{"compound": "SrxCa1−xTiO3 (x = 0.5)/BiAlxSc1−xO3 (x = 0.25), strained to NdScO3 (001)", "method": "an ML model of a dielectric-dependent hybrid + spin-orbit coupling", "remark": "this method failed a lab check", "conduction band offset (second layer relative to the first layer) [eV]": 0.50}
{"compound": "BiAlxLu1−xO3 (x = 0.75)/PbSnO3, strained to KTaO3 (001)", "method": "an ML model of a dielectric-dependent hybrid + spin-orbit coupling", "remark": "this method failed a lab check", "conduction band offset (second layer relative to the first layer) [eV]": 0.13}
{"compound": "monoclinic AgZrO(AsO4)", "space_group": "C2/c", "method": "ML-hybrid DFT (HSE06)", "predicted E_g [eV]": 3.75}
{"compound": "orthorhombic Li2AlH5", "space_group": "Cmcm", "method": "ML-DFT (r2SCAN)", "electron effective mass [m_0]": 0.53}
{"compound": "monoclinic BiCdO2Cl", "space_group": "P21/m", "system": "(301) facet, from the bulk band edges", "method": "ML-DFT (r2SCAN)", "ionisation energy [eV]": 6.77}
{"compound": "MnSc2O5", "space_group": "Cmcm", "method": "ML-hybrid DFT (HSE06)", "predicted E_g [eV]": 3.09}
{"compound": "amorphous Si80Al20 oxynitride with 40% N", "method": "an ML model of a learned potential", "dens. [g/cm³]": 2.70}
{"compound": "Nb", "space_group": "P6/mmm", "system": "dilute Ir solute", "method": "ML-DFT (r2SCAN)", "E_sol relative to the pure solute element [eV]": -1.72}
{"compound": "monoclinic Tl3PtBr2Cl3", "space_group": "C2/m", "system": "(100) facet", "method": "ML-r²SCAN+rVV10", "ionisation energy [eV]": 5.36}
{"compound": "As12WSe2S9", "space_group": "C2/c", "method": "ML-r²SCAN+rVV10", "average linear thermal expansion coefficient at 300 K [ppm/K]": 16.6}
{"compound": "VSe2/1L-SnS2 junction", "method": "ML-r²SCAN+rVV10 with HSE06 band edges", "remark": "this method failed a lab check", "E_c − E_F at the interface [eV]": 0.35}
{"compound": "ScNiSi/Si(001) interface, with Bi segregation", "method": "ML-r²SCAN with HSE06 band edges", "remark": "this method failed a lab check", "E_c − E_F at the interface [eV]": 0.25}
{"compound": "cubic Mn3IrB", "space_group": "Pm-3m", "system": "single Ir ↔ Mn site swap, charge: 0", "method": "ML-DFT (r2SCAN)", "total energy change on exchanging the positions of two nearby atoms [eV]": 1.18}
{"compound": "amorphous In22Ge12Se66", "method": "ML-r²SCAN with HSE06's shift", "remark": "a learned potential made the glass; this method failed a lab check", "predicted Tauc gap energy E_T [eV]": 1.50}
{"compound": "VNi3P3", "space_group": "Pmn21", "method": "ML-r²SCAN+rVV10", "formation energy [eV per atom]": -0.59}
{"compound": "orthorhombic BaHf4N6", "space_group": "Cmcm", "method": "ML-DFT (r2SCAN)", "compression modulus [GPa]": 193}
{"compound": "Ni2SiC", "space_group": "P63/mmc", "system": "(10-10) surface", "method": "ML-RPBE", "RPBE adsorption energy of C [eV]": 2.90}
{"compound": "In32GeBi30S", "space_group": "P-43m", "system": "(110) surface", "method": "ML-RPBE", "RPBE adsorption energy of H [eV]": 0.32}
{"compound": "melt-quenched amorphous Zn0.61Si0.27Zr0.12Ox", "method": "ML-r²SCAN+rVV10", "remark": "a learned potential made the glass", "Young's modulus [GPa]": 90}
{"compound": "InP/Al0.5625Ga0.4375As0.4375Sb0.5625 on InP(001)", "method": "ML-HSE06 + spin-orbit coupling", "remark": "this method failed a lab check", "valence band offset (first layer relative to the second layer) [eV]": -0.67}
{"compound": "bilayer NbSeS", "method": "ML-r²SCAN+rVV10", "remark": "this method failed a lab check", "interlayer separation energy [J/m2]": 0.370}
{"compound": "amorphous As36Si18Te39Se7", "method": "ML-r²SCAN+rVV10", "remark": "a learned potential made the glass", "dens. [g/cm³]": 4.62}
{"compound": "orthorhombic Sr5Si2N6", "space_group": "P212121", "system": "N vacancy", "method": "ML-hybrid DFT (HSE06)", "remark": "further charges may be stable", "(+1/0) donor level above the valence band [eV]": 2.59}
{"compound": "tetragonal Sr6N3H2Br", "space_group": "P-42m", "method": "ML-DFT (r2SCAN)", "electron effective mass [m_0]": 0.90}